* AlGaAs₂(100) [zincblende (110)]/Sr₂SnS₄(100) heterointerface: ML-r2SCAN+rVV10 with HSE06 band edges VBO (film − the substrate) 1.90 eV
* amorphous Sn75In17Ga8 oxide: ML-r2SCAN meta-GGA (remark: a learned potential made the glass) static dielectric constant 14.7
* YPd2C3 (space group P4bm): ML-r2SCAN meta-GGA ΔHf -0.20 eV/atom
* C17H20O3 (space group P-1): ML-r2SCAN meta-GGA compression modulus 10.5 GPa
* hexagonal Zn₂Ni₆O₇ (space group #194): ML-r2SCAN meta-GGA (remark: without LO-TO splitting) highest Γ-point phonon frequency 604 cm^-1
* Ge₀.₈Dy₀.₂O₁.₉–Si interface: ML-r2SCAN with hybrid band edges (remark: a learned potential made the glass; this method failed a lab check; 4f levels left out) CBO (insulator − the semiconductor) 0.62 eV
* Pt₃Ga/Al₂O₃ interface, interfacial oxygen 7 nm⁻²: ML-r2SCAN meta-GGA (remark: a learned potential made the glass) unrelaxed work of separation 2.32 J m⁻²
* rhombohedral NaAg₄Rh₃F₂₄ (space group #148): ML-r2SCAN meta-GGA (remark: without LO-TO splitting) highest Γ-point phonon frequency 645 cm^-1
* AlGaN₂(10-10) with a CrB overlayer: ML-r2SCAN with HSE06 band edges (remark: this method failed a lab check) n-type Schottky barrier 1.74 eV
* rhombohedral BaZn(SeO₄)₂ (space group #148): ML-r2SCAN meta-GGA (remark: without LO-TO splitting) highest Γ-point phonon frequency 895 cm^-1
* langbeinite-type Rb₂Ca₂Be₃F₁₂: ML-r2SCAN meta-GGA estimated band gap Eg 7.70 eV
* glassy silicon-tellurium-selenium (22 at.% Si, 28 at.% Te and 50 at.% Se): ML-r2SCAN+D3 (remark: a learned potential made the glass) formation energy -0.20 eV/atom
* amorphous Hf58Ti20Nb11Au11 oxide: ML-r2SCAN+rVV10 (remark: a learned potential made the glass) formation energy -3.35 eV/atom
* Mn3Fe2(SO3)6·2H2O (space group P-1): ML-r2SCAN+U+rVV10 compression modulus 45.0 GPa
* CdSe(000-1) with an AuPb₂ overlayer: ML-r2SCAN meta-GGA γ_int 0.26 J m⁻²
* MnB (space group P4mm), (001) surface: ML-DFT (PBEsol) specific surface energy 3.20 J m⁻²